Cu<sub>2</sub>SrBaS<sub>3</sub> (space group C2/c, monoclinic) | ML-r2SCAN | directionally averaged lattice thermal conductivity κ<sub>l</sub> at 300 K for a monoisotopic composition (Peierls–Boltzmann equation, r2SCAN): 1.40 W/mK
monolayer h-BN on Sc(0001) | ML-r2SCAN+rVV10 with HSE06 band edges (remark: this method failed a lab check) | n-type Schottky barrier: 1.57 eV
TiCa<sub>2</sub>Se<sub>4</sub> (space group P1, triclinic) | ML-HSE06 | predicted band gap: 1.62 eV
Sc(0001) on MgSiN2(010) (β-NaFeO2 structure) | ML-r2SCAN+rVV10 (remark: this method failed a lab check) | W<sub>sep</sub>: 2.84 J/m²
InP(001)–Ni<sub>3</sub>Ga interface | ML-r2SCAN | interface energy per unit area: 0.48 J/m²
AuGaSiO5 (space group Pmma) | ML-HSE06 | predicted band gap: 3.30 eV
Sc<sub>4</sub>Ca<sub>3</sub>O<sub>9</sub> (space group R32, rhombohedral) | ML-r2SCAN+rVV10 | E<sub>f</sub>: -3.61 eV per atom
amorphous Si<sub>0.5</sub>La<sub>0.28</sub>Hf<sub>0.11</sub>Zr<sub>0.11</sub>O<sub>1.86</sub> | ML-r2SCAN with HSE06's shift (remark: a learned potential made the glass; this method failed a lab check) | predicted Tauc-plot optical bandgap: 5.93 eV
Li<sub>4</sub>Th<sub>2</sub>SiAgPd<sub>15</sub> (space group P-3m1, trigonal) | ML-r2SCAN | ħω_p: 3.37 eV
Fddd Ag2SeO4(011) on I4/mmm Ba2ZnN2(001) | ML-r2SCAN+rVV10 with HSE06 band edges | E<sub>v</sub>(Ag<sub>2</sub>SeO<sub>4</sub>) - E<sub>v</sub>(Ba<sub>2</sub>ZnN<sub>2</sub>): -1.90 eV
amorphous As<sub>35</sub>Sb<sub>7</sub>Se<sub>58</sub> | ML-HSE06 (remark: a learned potential made the glass) | predicted band gap (tail states excluded): 2.11 eV
C12H32Br2NiO4S6 (space group P-1) | ML-r2SCAN+rVV10 | electron band mass: 20.6 mₑ
Rh<sub>5</sub>Pt<sub>10</sub>Pd<sub>12</sub>Sr<sub>18</sub> (space group I4/mmm, tetragonal) | ML-r2SCAN | K<sub>0</sub>: 71 GPa
SnCo<sub>4</sub>Gd<sub>2</sub>Sb<sub>2</sub>O<sub>12</sub> (space group P6<sub>3</sub>/mmc, hexagonal), carriers: holes | ML-HSE06 with spin-orbit coupling where it matters, averaged at 300 K, over all directions | average effective mass of holes with the HSE06 hybrid functional: 4.7 mₑ
Ba<sub>3</sub>O (space group R-3, rhombohedral) | ML-r2SCAN | K<sub>0</sub>: 11.7 GPa
TiLa<sub>3</sub>O<sub>4</sub>Br<sub>5</sub> (space group Pnma, orthorhombic) | ML-r2SCAN | electron band mass: 9.5 mₑ
interface between Ca<sub>3</sub>W and a-HfSiO<sub>4</sub>, with 7 O/nm² at the interface | ML-r2SCAN (remark: a learned potential made the glass) | W<sub>sep</sub> (unrelaxed): 2.36 J/m²
IrMn<sub>3</sub>Hf<sub>2</sub> (space group R-3m, rhombohedral) | ML-r2SCAN | E<sub>f</sub>: -0.45 eV per atom
RbAg(SO4)2 (space group P-1), (112) surface | ML-r2SCAN+rVV10 | IP: 7.96 eV
Pt<sub>25</sub>Ti<sub>3</sub> (space group P2/m, monoclinic) | ML-r2SCAN | E<sub>f</sub>: -0.42 eV per atom
C10H8N6 (space group P21/c) | ML-HSE06 | predicted band gap: 4.03 eV
RuNi<sub>3</sub>La<sub>4</sub>(100) surface (space group Pmm2, orthorhombic) | an ML model of the study of adsorption in HSE06 (starting from r2SCAN's structures) | HSE06 adsorption energy of NH<sub>3</sub>: -0.71 eV
amorphous La<sub>0.47</sub>Si<sub>0.27</sub>Hf<sub>0.26</sub>O<sub>1.765</sub> | ML-r2SCAN+rVV10 (remark: a learned potential made the glass) | density: 6.15 g/cm^3
garnet-type Zn<sub>3</sub>Ca<sub>3</sub>Te<sub>2</sub>O<sub>12</sub>, Se<sub>O</sub> defect | ML-DD-RSH-CAM (remark: further charges may be stable) | ε(1+/0) − E<sub>v</sub>: 3.21 eV
amorphous Ge<sub>24</sub>S<sub>10</sub>Sb<sub>11</sub>Se<sub>55</sub> | an ML model of a learned potential | density: 4.12 g/cm^3
single-layer ZrS<sub>3</sub> supported on TiN(110) | ML-r2SCAN+rVV10 with HSE06 band edges (remark: this method failed a lab check) | n-type Schottky barrier: 0.20 eV
Mg2CuBi4F19 (space group P-1) | ML-r2SCAN+U+rVV10 | electron band mass: 15.9 mₑ
AgNi<sub>6</sub>Al<sub>10</sub>Sc (space group Cm, monoclinic) | ML-PBEsol | ρ(300 K): 11.9 micro-ohm cm
W<sub>3</sub>TeS<sub>5</sub> (space group R3m, rhombohedral) | ML-r2SCAN+rVV10 | K<sub>0</sub>: 56 GPa
Fe<sub>2</sub>Co<sub>3</sub> (space group P4<sub>1</sub>32, cubic) | ML-r2SCAN | ħω_p: 4.99 eV
PdBi<sub>4</sub>La<sub>2</sub>CaO<sub>12</sub> (space group R-3, rhombohedral) | ML-r2SCAN | elastic shear modulus: 35.8 GPa
Sc<sub>3</sub>AuCu<sub>2</sub>S<sub>6</sub> (space group P-62m, hexagonal) | ML-r2SCAN | K<sub>0</sub>: 78 GPa